Rough figures, taken from calculations and perturbed at random

Within approximate HSE, a defect pair of F substituting for O and Cl substituting for O in baddeleyite (zirconium oxide) is found to have a transition level ε(+4/+2) measured from the VBM of 0.39 eV.